Estimates, from a fitted model

Columns: ML-estimated bulk modulus [gigapascals]; ML-estimated formation enthalpy [eV/atom]; ML-estimated thermal conductivity [W/m·K]
Mg1.6Fe1.4O4 (magnesium iron oxide): 170 -2.33 9.6
NdTi2Zn2N5: 160 -1.21 3.54
CSTa2: 210 -0.89 24.5
RbSr(NH2)3: 22 -0.49 1.93
CaN7Si4Y: 180 -1.49 5.6
Ga2.4Al1.6SiC4: 160 -0.06 10.2
Cs0.95K0.05BH4: 12 -0.41 1.62
Fe0.093Ni0.837S (iron nickel sulfide): 110 -0.49 7.3
NaBr3 (sodium tribromide): 11 -0.96 0.60
Mg0.67Fe0.33O (magnesium iron oxide): 160 -2.56 8.1
Cu2O8P2Sr: 64 -2.29 2.79
RbReS4 (rubidium rhenium sulfide): 15 -0.68 1.65
BiPbI0.95Cl0.05O2: 43 -1.15 0.68
N9SSb: 11 0.72 2.18
Co-Mn compound Co0.9Mn0.1: 160 -0.04 64
CGeMn2: 150 -0.14 13.9
Cr3Si2 (chromium silicide): 170 -0.31 5.8
NaGdSe2 (sodium gadolinium selenide): 40 -1.90 2.19
YbFe4Co3O14 (ytterbium iron cobalt oxide): 200 -1.69 5.3
PBe12: 120 -0.10 57
Ba0.67La0.33FeO2.833 (barium lanthanum iron oxide): 140 -2.56 3.15
IS2: 11 0.01 1.98
Rb0.8K0.2BeH3 (rubidium potassium beryllium hydride): 18 -0.27 2.72
Na5CoSeO2: 36 -1.30 1.98